Approximate values from a learned model (not first-principles results).

[ML-r2SCAN+rVV10] film of lithium (100) on zinc pyrovanadate (110) (remark: this method failed a lab check): work of separation = 2.4 J/m²
[ML-r2SCAN+U+rVV10] tetragonal CoRhNbO6 in P42nm, (110) slab: ionization potential = 6.7 eV
[ML-r²SCAN] monoclinic HfTh2ZrTe2N4 in C2/m: mean electron effective mass = 0.6 electron masses
[ML-r2SCAN with HSE06 band edges] ZnP2 in P43212, Se on P's site (remark: further charges may be stable): transition level above valence band (+1/0) = 1.6 eV